These calculated values have been blurred a little, so none is exact.

Note on Hf on Al's site next to a vacancy of O in theta-Al2O3 (C2/m): binding energy (positive if they attract) (Hf_Al(0) + v_O(0) → Hf_Al–v_O(0)) with approximate PBE0 is about 1.06 eV.
For the O–P complex (ON–PSi) in beta-Si$_3$N$_4$ (remark: the host may rearrange around O_N(-1)), we find the approximate HSE06 binding energy (positive if they attract) (O_N(-1) + P_Si(+1) → O_N–P_Si(0)) to be about 3.06 eV.
In the approximate HSE06 description of the O–Si complex (OAs–SiGa) in zinc-blende GaAs (remark: O_As–Si_Ga(-2) has rearranged away from the named sites; the host may rearrange around O_As(-1)), the binding energy (positive if they attract) (O_As(-1) + Si_Ga(+1) + 2 e⁻ → O_As–Si_Ga(-2)) is 0.91 eV.
In the case of the La–Ta complex (LaZr–TaHf) in HfZrO$_4$ (Pc, ordered alloy structure), the binding energy (positive if they attract) (La_Zr(0) + Ta_Hf(+1) → La_Zr–Ta_Hf(+1)) from approximate r2SCAN is about 0.28 eV.
The approximate HSE06 prediction for the binding energy (positive if they attract) (Ga_Al(-2) + v_O(0) → Ga_Al–v_O(-2)) of the Ga–vacancy complex (GaAl–VO) in alpha-Al$_2$O$_3$ (R$\bar{3}$c) (remark: some electrons of Ga_Al(-2) may be the host's own) is 1.70 eV.
